Estimates, from a fitted model

Columns: ML-estimated highest Raman-active frequency [cm⁻¹]; ML-estimated Debye temperature [kelvins]; ML-estimated shear modulus [GPa]; ML-estimated melting point [K]; ML-estimated enthalpy of formation from the elements [eV/atom]
Al₂V₂S₃O₁₄ 1223 460 34.7 1081 -2.19
RbSbI₃Br 178 110 5.9 630 -0.85
Mg₃₃Ge₁₆O₆₄ 796 650 82 2125 -2.70
LuInO₃ 630 400 68 2395 -2.91
La₄Si₄Ge 363 320 41.6 1702 -0.82
CsCaAs 217 170 11.1 1321 -1.01
Mg₀.₉₇₅Al₀.₀₁₆Si₁.₇₄O₂.₂₆₁ 810 680 65 1594 -2.30
CoH4Pb2(ClO2)2 2758 230 15.7 777 -1.16
Zn₀.₉₂₅Cd₀.₀₇₅S 334 330 31.0 1759 -1.03
Rb₂Pd₀.₄Te₀.₆Zr₂ (space group P-3m1) 247 140 9.1 1070 -0.38
Hg₀.₇₂Cd₀.₂₈Se 187 160 15.3 1093 -0.35
Ba₃Ta₂ZnS₉ (space group P-3m1) 433 240 27.9 1552 -1.69
Ba₂.₆Mn₀.₄SrGe₂O₆ 711 290 32.8 1468 -2.50
GeCl2 310 180 9.1 415 -0.91
ScGa₃B₄O₁₂ 1343 680 82 1512 -2.69
Sr2TiCl8 361 220 12.1 739 -2.33